A fitted model's guesses for known or invented materials:

With ML-DFT-r2SCAN, we obtain for SrCaZnAsP in Cmc21 (at 300 K) an isotopically pure lattice thermal conductivity of 2.50 W/(m K).
With ML-DFT-r2SCAN, we obtain for AgMg$_{2}$AlTe$_{4}$ (silver magnesium aluminum telluride) in P-1 (temperature: 300) a mean lattice thermal conductivity with one isotope of each element at 300 K by the Boltzmann equation in r2SCAN of 1.73 W/(m K).
Calculations on O$_{4}$Te$_{2}$V in Fdd2 (temperature: 300 K) with ML-r²SCAN+U yield an isotopically pure lattice thermal conductivity of 2.43 W/(m K).
Calculations on Ac$_{3}$YSe$_{6}$ (actinium yttrium selenide) in R-3 with ML-r²SCAN+rVV10 yield a mean lattice thermal conductivity with one isotope of each element at 300 K by the Boltzmann equation in r2SCAN of 2.19 W/(m K).
With ML-DFT-r2SCAN, we obtain for Sr2LaPm2Sb3O14 in P21/m (temperature: 300) a mean lattice thermal conductivity with one isotope of each element at 300 K by the Boltzmann equation in r2SCAN of 2.49 W/(m K).
Calculations on Mo4O11 in Cc (at 300 K) with ML-r²SCAN+U yield an isotopically pure lattice thermal conductivity of 3.4 W/(m K).
With ML-DFT-r2SCAN, we obtain for Ag$_{3}$Sc$_{7}$O$_{12}$ (silver scandium oxide) in P-31m (temperature: 300 K) an isotopically pure lattice thermal conductivity of 5.3 W/(m K).
With ML-r²SCAN+rVV10, we obtain for Ag$_{4}$Na$_{4}$Po$_{3}$Te in P-1 (temperature: 300) a mean lattice thermal conductivity with one isotope of each element at 300 K by the Boltzmann equation in r2SCAN of 0.38 W/(m K).
With ML-r²SCAN+U, we obtain for MgFe$_{2}$O$_{4}$ (magnesium iron oxide) in Cmcm (temperature: 300 K) an isotopically pure lattice thermal conductivity of 5.0 W/(m K).
With ML-r²SCAN+rVV10, we obtain for AlAsP$_{6}$Si$_{5}$Zn$_{3}$ in P-1 (temperature: 300 K) an isotopically pure lattice thermal conductivity of 16.8 W/(m K).
Calculations on Ag2Ti3O7 in P21/m (at 300 K) with ML-DFT-r2SCAN yield an isotopically pure lattice thermal conductivity of 1.73 W/(m K).
Calculations on Mg$_{2}$SeTe in P-4m2 with ML-r²SCAN+rVV10 yield a mean lattice thermal conductivity with one isotope of each element at 300 K by the Boltzmann equation in r2SCAN of 14.1 W/(m K).
With ML-DFT-r2SCAN, we obtain for SrNbVO6 in P4/mmm a mean lattice thermal conductivity with one isotope of each element at 300 K by the Boltzmann equation in r2SCAN of 3.11 W/(m K).
With ML-r²SCAN+rVV10, we obtain for MgPo in P6$_{3}$/mmc a mean lattice thermal conductivity with one isotope of each element at 300 K by the Boltzmann equation in r2SCAN of 1.95 W/(m K).
Calculations on Cd$_{3}$Br$_{2}$ (cadmium bromide) in Fddd (temperature: 300) with ML-r²SCAN+rVV10 yield a mean lattice thermal conductivity with one isotope of each element at 300 K by the Boltzmann equation in r2SCAN of 0.34 W/(m K).
With ML-r²SCAN+rVV10, we obtain for NaSe (sodium selenide) in P6$_{3}$/mmc a mean lattice thermal conductivity with one isotope of each element at 300 K by the Boltzmann equation in r2SCAN of 1.34 W/(m K).